## amorphous Si75Ti14Sr11 oxynitride with 5% N
an ML model of a learned potential results
density: 2.64 g/cm³

## Ba1 Ni4 O8 Ti1 Zn1 (space group No. 1)
ML-DFT-HSE06 results
formation energy: -1.91 eV/atom

## HfNb2B6 (space group P6/mmm), (11-22) surface
ML-DFT-r2SCAN results
surface energy: 2.28 J/m2

## KZrP2O7 (space group P21/c)
ML-r2SCAN+U results
hole mass: 10.2 m_e

## ZrSi2N4 (space group P-3m1)
ML-DFT-r2SCAN results
static dielectric constant: 14.1

## Al4 Bi2 Ge3 (space group No. 12)
ML-r2SCAN+rVV10 results
predicted band gap: 0.00 eV

## ScIr$_2$ in contact with AlGaN$_2$(000-1)
ML-r2SCAN with HSE06 band edges results
remark: this method failed a lab check
electron barrier: 0.80 eV

## CoAl in contact with Si(111)
ML-r2SCAN with HSE06 band edges results
remark: this method failed a lab check
electron barrier: 0.50 eV

## amorphous Al32Zr30Mg25B13 oxide
ML-r2SCAN+rVV10 results
remark: a learned potential made the glass
density: 3.85 g/cm³

## CuAu(101) on top of Ti-terminated Ti$_5$Si$_3$(0001)
ML-r2SCAN+rVV10 results
remark: this method failed a lab check
work of separation: 3.16 J/m²

## LaZn on amorphous SiO2
ML-DFT-r2SCAN results
remark: a learned potential made the glass
unrelaxed work of separation: 2.31 J/m²

## Mo1 N1 Zr1 (space group No. 129)
ML-DFT-r2SCAN results
mean linear thermal expansion at 300 K: 5.9 ppm/K